According to ML-r2SCAN meta-GGA, the Mo4Ru2Fe (1 0 0) surface (space group #227) has an electron work function of 4.2 eV.